{"formula": "Cu2HfO4", "sg": "I41/a, no. 88", "xc": "ML-r2SCAN+U", "bulk modulus B [GPa]": 209}
{"formula": "NbTaO4", "sg": "Cmmm, no. 65", "xc": "ML-r²SCAN", "bulk modulus B [GPa]": 247}